{"compound": "Al(111) on Sc2O3(110) (bixbyite structure)", "method": "ML-r²SCAN+rVV10 with HSE06 band edges", "n-type Schottky barrier [eV]": 1.45}
{"compound": "orthorhombic MoO₃(100)/α-SrBr₂(001) interface", "method": "ML-r²SCAN+rVV10 with HSE06 band edges", "valence band offset (MoO₃ relative to SrBr₂) [eV]": -2.21}
{"compound": "monoclinic O₈Ta₂TiZn", "space_group": "C2/c, no. 15", "method": "ML-HSE06", "total (electronic + ionic) dielectric constant": 31.6}
{"compound": "amorphous Si₀.₈₈Ca₀.₁₂O₁.₅₁N₀.₂₅", "method": "ML-r²SCAN+rVV10", "remark": "a learned potential made the glass", "dens. [g/cc]": 2.48}
{"compound": "orthorhombic ordered Sn₀.₂₅Si₀.₇₅O₂", "space_group": "Immm, no. 71", "system": "oxygen interstitial", "method": "ML-r²SCAN with HSE06 band edges", "remark": "further charges may be stable", "(+/0) level relative to the valence band maximum [eV]": 0.86}
{"compound": "trigonal ordered Na₃In₀.₆Ga₀.₄H₆(0001) surface", "space_group": "P3̄1c, no. 163", "system": "from the bulk band edges", "method": "ML-HSE06", "ionisation energy [eV]": 5.37}
{"compound": "hexagonal CoIn₂₄PbS₃Sc₂(101̄3) surface", "space_group": "P6̄m2, no. 187", "method": "ML-r²SCAN", "γ_surf [J/m^2]": 0.44}
{"compound": "Pm-3m ScAl3(100) on F-43m InAs(110)", "method": "ML-r²SCAN+rVV10 with HSE06 band edges", "remark": "this method failed a lab check", "n-type Schottky barrier [eV]": -0.41}
{"compound": "Sm4Ru3Zn", "space_group": "I4/mmm", "system": "(100) surface", "method": "ML-r²SCAN", "γ_surf [J/m^2]": 1.31}
{"compound": "cubic F₆Sc₂SiSr₂", "space_group": "Fd3̄m, no. 227", "method": "ML-r²SCAN+U", "ΔEf [eV atom⁻¹]": -3.23}
{"compound": "W5Si3-type V₅Si₃(100) deposited on cubic ZnSe(110)", "method": "ML-r²SCAN+rVV10 with HSE06 band edges", "remark": "this method failed a lab check", "n-type Schottky barrier [eV]": 0.71}
{"compound": "I4/mmm Pt2Si(101) on P42/nmc ZrO2(001)", "method": "ML-r²SCAN+rVV10", "remark": "this method failed a lab check", "work of separation [J/m^2]": 0.82}
{"compound": "orthorhombic GePtSm", "space_group": "Pnma, no. 62", "method": "ML-r²SCAN", "bulk elastic modulus [GPa]": 125}
{"compound": "cubic GeNbRh₂", "space_group": "Fm3̄m, no. 225", "method": "ML-r²SCAN", "average linear thermal expansion coefficient at 300 K [ppm/K]": 12.2}
{"compound": "monoclinic NaO₇Rb₃V₂", "space_group": "P2₁, no. 4", "method": "ML-r²SCAN", "conduction-band effective mass [m0]": 17.4}
{"compound": "cubic GaP(110)/cubic CsCaI₃(110) interface, lattice match 2", "method": "ML-r²SCAN+rVV10 with HSE06 band edges", "valence band offset (GaP relative to CsCaI₃) [eV]": 1.33}